* largely disordered IrCu on amorphous ZrO2 with 7 O/nm² between them: ML-r2SCAN meta-GGA (remark: a learned potential made the glass; this method failed a lab check) effective work function 5.7 eV
* a-SiO2–Ca3Mn interface: ML-r2SCAN meta-GGA (remark: a learned potential made the glass; this method failed a lab check) effective work function 3.0 eV